# Learned estimates of DFT results for materials that may not exist (not first-principles results)

Calculations on Rb3CuSb3 (C2/m) with ML-r²SCAN yield a reflectivity (650 nm) of 28.9 %.
Calculations on MgS2O6 (#146) with ML-r2SCAN+rVV10 yield a hole effective mass along [001] of 3.8 m0.